Surrogate-model predictions

β-Ga2O3, nearest-neighbour pair of Nb substituting for Ga and one Ge atom in place of a host Ga atom by ML-estimated HSE06 => defect-pair binding energy for Ge_Ga(+1) + Nb_Ga(+2) → Ge_Ga–Nb_Ga(+3) -0.61 eV